Task: estimate the ML-r2SCAN+rVV10 with HSE06 band edges result for 4H SiC(0001)A on Fd-3m Ge(111).
Answer: valence offset (film less substrate) -1.50 eV

Task: estimate the ML-r2SCAN+rVV10 result for AlSb (aluminium antimonide) in No. 55.
Answer: predicted band gap 1.28 eV

Q: What does ML-r²SCAN give for Ho4PoTe3Cl4O12 in P3?
A: The static dielectric constant is 15.7.

Task: estimate the ML-r2SCAN+D3 result for amorphous As40Se60 (remark: a learned potential made the glass).
Answer: formation energy -0.02 eV/atom